Within ML-r2SCAN+rVV10, the potassium strontium uranium sulfide K3Sr2US6 (C2/m, monoclinic) is found to have a hole effective mass of 25.3 m₀.
Within ML-HSE06 with spin-orbit coupling where it matters, averaged at 300 K, over all directions, the tantalum niobium iron telluride TaNbFe2Te6 (Cmm2, orthorhombic) is found to have a ⟨mh*⟩ (HSE06) of 1.04 m₀.
C3HAg2N3O3 (C2/c) was studied in ML-r2SCAN+rVV10, where its hole effective mass equals 3.4 m₀.
the beryllium tungsten sulfide Be15WS16 (I-43m, cubic) was studied in ML-r2SCAN+rVV10, where its hole effective mass equals 2.87 m₀.
Within ML-DFT (r2SCAN), Zr2O4(CO2) (P-1, triclinic) is found to have a hole effective mass of 3.04 m₀.
Within ML-r2SCAN+rVV10, Ba3H5I (Cmmm, orthorhombic) is found to have a hole effective mass of 0.70 m₀.
Ba4SnRu3O12 (R-3m) was studied in ML-DFT (r2SCAN), where its hole effective mass equals 5.8 m₀.
Within ML-DFT (r2SCAN), Cs2Mo3O9(SO3) (P63, hexagonal) is found to have a hole effective mass of 12.1 m₀.
Ca2VO(AsO4)2 (Cc, monoclinic) was studied in ML-r2SCAN+U, where its hole effective mass equals 9.2 m₀.
Cd4Si2Ag2S9 (Pccm, orthorhombic) was studied in ML-DFT (r2SCAN), where its hole effective mass equals 1.58 m₀.
Within ML-DFT (r2SCAN), Rb2GeTe3O12 (R-3m, rhombohedral) is found to have a hole effective mass of 3.3 m₀.
the cesium potassium thallium chloride CsK3Tl2Cl6 (P-1, triclinic) was studied in ML-r2SCAN+rVV10, where its hole effective mass equals 4.5 m₀.
Within ML-r2SCAN+rVV10, Cs3TeO4Cl (P-43m, cubic) is found to have a hole effective mass of 9.4 m₀.
H11C10ClO2 (R3) was studied in ML-r2SCAN+rVV10, where its hole effective mass equals 10.3 m₀.
Ga2PoSe2 (I41md, tetragonal) was studied in ML-r2SCAN+rVV10, where its hole effective mass equals 1.16 m₀.
SrLa2WO7 (P21/c) was studied in ML-r2SCAN+rVV10, averaged at 300 K, where its mean hole effective mass mh* equals 6.5 m₀.
NiSn2V3(PO4)6 (P1, triclinic) was studied in ML-r2SCAN+U, where its hole effective mass equals 17.4 m₀.
Within ML-r2SCAN+rVV10, Ag2CdSnSe2S2 (Fmm2, orthorhombic) is found to have a hole effective mass of 0.63 m₀.
the cesium indium bromide Cs5InBr6 (C2/m, monoclinic) was studied in ML-r2SCAN+rVV10, where its hole effective mass equals 9.8 m₀.
Within ML-r2SCAN+rVV10, Ag2Te8H18PdC8N6 (P-1, triclinic) is found to have a hole effective mass of 0.99 m₀.
Within ML-DFT (r2SCAN), Ba3CuRu2O9 (C2/m) is found to have a hole effective mass of 5.3 m₀.
perite (PbBiO2Cl) was studied in ML-DFT (r2SCAN), where its hole effective mass equals 1.83 m₀.
Within ML-HSE06 with spin-orbit coupling where it matters, averaged at 300 K, over all directions, Al2Ga2SiGeSe2 (P21, monoclinic) is found to have a ⟨mh*⟩ (HSE06) of 0.45 m₀.
the magnesium copper tungsten oxide MgCuWO4 (Pm, monoclinic) was studied in ML-r2SCAN+U, where its hole effective mass equals 2.69 m₀.